Surrogate-model predictions

Ga_int [+3] in tetragonal ZrO2 was studied in estimated r2SCAN, where its migration barrier equals 1.99 eV.